Calculated results with some random noise added

We ran approximate r2SCAN on interstitial calcium diffusion in WSe₂ (tungsten(IV) selenide) (#194) (bulk 2H, doubly positive) (remark: r2SCAN's barrier changed by -0.26 eV from the smaller supercell to the larger, so it may not be converged in the cell's size) and found that its migration barrier (within the (0 0 1) plane) is 1.98 eV.

When a silicon substitutional on germanium neighboring a missing germanium atom in rutile germanium oxide (#136) is calculated with approximate HSE06 (remark: Si_Ge–v_Ge(-4) may not be converged; Si_Ge–v_Ge can rearrange into a lower defect), the transition level above valence band (-3/-4) is 2.07 eV.

We ran approximate HSE06 on F migration by the vacancy mechanism in Sc2O3 (Ia-3) (bixbyite, on O's site, paired with a vacancy of O, charge +3) (remark: The guest and the vacancy have formal charges of one sign, so they may repel, and be kept together only by the definition) and found that its migration barrier (in all three dimensions) is 0.94 eV.

When a phosphorus substitutional on silicon neighboring a hydrogen interstitial defect in zinc blende Si₀.₅Ge₀.₅ (ordered alloy phase) is calculated with approximate HSE06 (remark: P_Si(+1) can rearrange into a lower defect), the binding energy (positive if they attract) (Fermi level at mid-gap) is 0.64 eV.

We ran approximate HSE06 on aluminum on a lattice site neighboring gold on a lattice site in diamond cubic elemental silicon and found that its binding energy (positive if they attract) (between neutral defects) is 0.57 eV.

We ran approximate HSE06 on a nitrogen substitutional on sulfur neighboring a missing molybdenum atom in 2H-molybdenum(IV) sulfide (#194) (remark: N_S–v_Mo can rearrange into a lower defect) and found that its binding energy (positive if they attract) (Fermi level at the valence band's top) is 0.99 eV.

We ran approximate HSE06 on a sulfur substitutional on carbon neighboring a fluorine interstitial defect in 4H-carborundum and found that its binding energy (positive if they attract) (Fermi level at mid-gap) is 1.3 eV.

When interstitial silicon diffusion in WS₂ (tungsten disulphide) (#194) (bulk 2H, net charge 0) is calculated with approximate r2SCAN, the migration barrier (within the (0 0 1) plane) is 0.75 eV.

We ran approximate HSE06 on a missing aluminum atom neighboring a hydrogen interstitial defect in theta-aluminium oxide (remark: v_Al(-3) may not be converged) and found that its binding energy (positive if they attract) (Fermi level at mid-gap) is 3.26 eV.

We ran approximate HSE06 on a fluorine substitutional on oxygen neighboring a fluorine substitutional on oxygen in ZrSiO₄ (zirconium orthosilicate) (#141) (remark: F_O–F_O(0) has rearranged away from the named sites; the host may rearrange around F_O–F_O(0)) and found that its binding energy (positive if they attract) (between neutral defects) is 1.9 eV.

We ran approximate HSE06 on a carbon substitutional on oxygen neighboring a nitrogen substitutional on oxygen in baddeleyite-type hafnium dioxide (remark: C_O–N_O(+7) may not be converged; the host may rearrange around C_O(+6); C_O(+6) may not be converged; a level of C_O–N_O may be missing) and found that its binding energy (positive if they attract) (C_O(+6) + N_O(+1) → C_O–N_O(+7)) is 0.45 eV.

We ran approximate HSE06 on an aluminum substitutional on silicon neighboring a carbon substitutional on nitrogen in sinoite (disilicon dinitride oxide) and found that its binding energy (positive if they attract) (Fermi level at mid-gap) is -1.14 eV.

We ran approximate HSE06 on an aluminum substitutional on silicon neighboring an oxygen interstitial defect in β-trisilicon tetranitride (#176) and found that its binding energy (positive if they attract) (between neutral defects) is 0.69 eV.

When zinc on the gallium site neighboring a missing indium atom in InGaZnO₄ (indium gallium zinc oxide) (#10) (ordered alloy phase) is calculated with approximate HSE06 (remark: Zn_Ga–v_In(0) can rearrange into a lower defect; the host may rearrange around Zn_Ga–v_In(0); Zn_Ga–v_In can rearrange into a lower defect; the host may rearrange around v_In(0)), the binding energy (positive if they attract) (between neutral defects) is 1.16 eV.

We ran approximate HSE06 on Ta migration by the interstitial mechanism in YOF (R-3m) (rhombohedral, charge +5) (remark: In r2SCAN a form with the displaced host atom further from the guest, or the host further rearranged, lies up to 0.3 eV below the lowest compact form; In r2SCAN the search met a form with two or more host atoms on other elements' sites, 3.6 eV under the path's top; The r2SCAN search in 96 sites also met a path whose top is at only about 2.0 eV) and found that its migration barrier (within the (0 0 1) plane) is 3.3 eV.

We ran approximate HSE06 on an aluminum substitutional on boron neighboring a carbon substitutional on boron in hexagonal boron nitride and found that its binding energy (positive if they attract) (between neutral defects) is 0.04 eV.

We ran approximate HSE06 on a missing oxygen atom neighboring a missing oxygen atom in rock salt magnesia and found that its binding energy (positive if they attract) (v_O(+2) + v_O(+2) → v_O–v_O(+4)) is -1.39 eV.

When interstitial tantalum diffusion in GaSb (gallium(III) antimonide) (#216) (zinc-blende, doubly positive, unpaired electrons: 3) is calculated with approximate r2SCAN (remark: The search reached its limit of time before it had tried every likely hop, so a lower path is likelier than usual; The lowest form's or the saddle's largest moves, in the smaller cell and then in HSE06, add up to over 0.8 Å, so HSE06's value is less sure), the migration barrier (in all three dimensions) is 1.53 eV.

When a vacancy of Zn next to interstitial H in zinc-blende ZnSe (F-43m) is calculated with approximate HSE06, the binding energy (positive if they attract) (between neutral defects) is 3.2 eV.

We ran approximate HSE06 on Fe on Ga's site next to interstitial N in wurtzite GaN (P63mc) and found that its binding energy (positive if they attract) (Fe_Ga(0) + N_i(-1) → Fe_Ga–N_i(-1)) is 0.87 eV.

We ran approximate HSE06 on Sn on Ge's site next to interstitial H in diamond-cubic Ge (Fd-3m) and found that its binding energy (positive if they attract) (Fermi level at mid-gap) is -0.54 eV.

When nitrogen on a lattice site neighboring oxygen on a lattice site in C (carbon) (#227) is calculated with approximate HSE06, the binding energy (positive if they attract) (N_C(0) + O_C(-1) → N_C–O_C(-1)) is 4.7 eV.

We ran approximate HSE06 on an aluminum substitutional on zirconium neighboring a carbon substitutional on oxygen in baddeleyite (zirconium oxide) (remark: the host may rearrange around Al_Zr–C_O(+5); Al_Zr–C_O(+5) may not be converged) and found that its transition level above valence band (+5/+3) is 1.89 eV.

We ran approximate r2SCAN on vacancy-mediated gold diffusion on the titanium sublattice in TiSi₂ (titanium disilicide) (#70) (C54) and found that its migration barrier (along [0 1 1]) is 4.66 eV.

When Al on Sn's site next to Ta on Sn's site in rutile SnO2 (P42/mnm) is calculated with approximate HSE06, the binding energy (positive if they attract) (Al_Sn(-1) + Ta_Sn(+1) → Al_Sn–Ta_Sn(0)) is 0.27 eV.

When interstitial palladium diffusion in YF₃ (yttrium trifluoride) (#62) (orthorhombic, doubly positive, unpaired electrons: 2) is calculated with approximate HSE06 (remark: If the spin changes on the way, to 0 unpaired electrons, the barrier in HSE06 could be as low as 1.63 eV), the migration barrier (along [0 1 0]) is 1.76 eV.

When O on As's site next to Si on As's site in zinc-blende GaAs (F-43m) is calculated with approximate HSE06 (remark: the host may rearrange around O_As–Si_As(-2); the host may rearrange around O_As(-1)), the binding energy (positive if they attract) (O_As(-1) + Si_As(-1) → O_As–Si_As(-2)) is -0.12 eV.

We ran approximate HSE06 on Ge on Al's site next to S on N's site in wurtzite AlN (P63mc) and found that its binding energy (positive if they attract) (Ge_Al(-1) + S_N(0) + e⁻ → Ge_Al–S_N(-2)) is 1.73 eV.

When C on O's site next to C on Si's site in α-quartz SiO2 (P3221) is calculated with approximate HSE06 (remark: C_O–C_Si(+4) may not be converged; the host may rearrange around C_O–C_Si(+4)), the binding energy (positive if they attract) (Fermi level at the valence band's top) is 3 eV.

When a tellurium substitutional on phosphorus neighboring a hydrogen interstitial defect in zinc blende gallium(III) phosphide (#216) is calculated with approximate HSE06, the binding energy (positive if they attract) (between neutral defects) is 2.09 eV.

We ran approximate r2SCAN on vacancy-mediated hafnium diffusion on the lanthanum sublattice in La₂O₃ (lanthanum(III) oxide) (#164) (hexagonal, doubly negative) and found that its migration barrier (within the (0 0 1) plane) is 1.86 eV.

We ran approximate r2SCAN on interstitial iron diffusion in ordered In₀.₅Ga₀.₅As (#115) (ordered zinc-blende, singly positive, unpaired electrons: 3) (remark: The search reached its limit of time before it had tried every likely hop, so a lower path is likelier than usual) and found that its migration barrier (within the (0 0 1) plane) is 0.02 eV.